Estimates for ideal, clean interfaces

interface between Y(0001) and Ni2B(101) (CuAl2 type) by ML-estimated r2SCAN+rVV10 (remark: this method has passed no lab check, and failed one on pairs that react) → work of separation 4.21 J/m²